At the ML-r2SCAN+rVV10 level, Pd2NTe3 in P1 shows a Fermi-level density of states of 0.32 per eV per atom.